Ta6ZrCu (Pm-3) by ML-r2SCAN → shear wave velocity 2.1 km/s
orthorhombic BaY2Co6Rh3 (Pnnm, orthorhombic) by ML-r2SCAN → shear wave velocity 2.2 km/s
monoclinic Y3Ag3SnSe8 (Cc, monoclinic) by ML-r2SCAN → shear wave velocity 1.7 km/s
monoclinic C8H8BF2NaP2O4 (P2_1/m, monoclinic) by ML-r2SCAN+rVV10 → shear wave velocity 1.9 km/s
MnNi4Sb6RuO24 (C2/c) by ML-r2SCAN+U → shear wave velocity 3.9 km/s
orthorhombic Mg2Zn3Au3 (Pmmm, orthorhombic) by ML-r2SCAN → shear wave velocity 1.5 km/s
Y3Mg3FeAuZn (P-6) by ML-r2SCAN → shear wave velocity 2.2 km/s
NiCuIn4 (P4/mmm) by ML-r2SCAN → shear wave velocity 2.2 km/s
monoclinic C16H18O4 (P2_1/c, monoclinic) by ML-r2SCAN+rVV10 → shear wave velocity 2.1 km/s
ScCr5Ag2GeS11 (P21) by ML-r2SCAN → shear wave velocity 2.8 km/s
monoclinic C12H14N2NiO4 (C2/c, monoclinic) by ML-r2SCAN+rVV10 → shear wave velocity 2.2 km/s
tetragonal ordered LaIr2In0.5Ga1.5 (P-4m2, tetragonal) by ML-r2SCAN → shear wave velocity 1.8 km/s
rhombohedral TaSI (R3m, rhombohedral) by ML-r2SCAN+rVV10 → shear wave velocity 1.9 km/s
triclinic AlV3S6 (P-1, triclinic) by ML-r2SCAN → shear wave velocity 3.7 km/s
Zr3V2AgMnIn2 (Amm2) by ML-r2SCAN → shear wave velocity 2.6 km/s
orthorhombic Ag3Rh3InSn2 (Amm2, orthorhombic) by ML-r2SCAN → shear wave velocity 2.0 km/s
orthorhombic SrLa2Bi3 (Immm, orthorhombic) by ML-r2SCAN+rVV10 → shear wave velocity 1.5 km/s
tetragonal Ca4NiAg3 (P4/mmm, tetragonal) by ML-r2SCAN → shear wave velocity 2.0 km/s
monoclinic Co3O2(AlO3) (P2_1/c, monoclinic) by ML-r2SCAN → shear wave velocity 4.2 km/s
C5H9AcN2O8 (C2221) by ML-r2SCAN+rVV10 → shear wave velocity 2.1 km/s
cubic CuP (Im-3m, cubic) by ML-r2SCAN → shear wave velocity 2.7 km/s
triclinic C16H13BrO (P-1, triclinic) by ML-r2SCAN+rVV10 → shear wave velocity 1.7 km/s
PrB4 (P4/mbm) by ML-r2SCAN → shear wave velocity 5.4 km/s
cubic Ru2NiIn (Fm-3m, cubic) by ML-r2SCAN → shear wave velocity 2.7 km/s
orthorhombic LiLaO2 (Pnma, orthorhombic) by ML-r2SCAN → shear wave velocity 3.0 km/s
CaCu3B4O12 (Im-3) by ML-r2SCAN+U → shear wave velocity 4.2 km/s
TlGe7As3H18C13O5 (R3m) by ML-r2SCAN+rVV10 → shear wave velocity 2.0 km/s
cubic LaCu2 (Fd-3m, cubic) by ML-r2SCAN → shear wave velocity 1.6 km/s
hexagonal La2Mg2CoAgNa2 (P-6, hexagonal) by ML-r2SCAN → shear wave velocity 1.8 km/s
rhombohedral Ba6Zn4Ir7Pt7 (R-3m, rhombohedral) by ML-r2SCAN → shear wave velocity 1.7 km/s
orthorhombic SrIn10Cu2SiPd8 (Amm2, orthorhombic) by ML-r2SCAN → shear wave velocity 1.9 km/s
tetragonal MgGa3Pd2Pt2 (I-42m, tetragonal) by ML-r2SCAN → shear wave velocity 2.1 km/s